# Approximate values from a learned model for known or invented materials

ML-r2SCAN meta-GGA predicts that SrZnNi2Al (space group #38) has a G of 31 GPa.

ML-HSE06 hybrid DFT gives Al2InGe6N7 (space group #146) a predicted band-gap energy of 1.5 eV.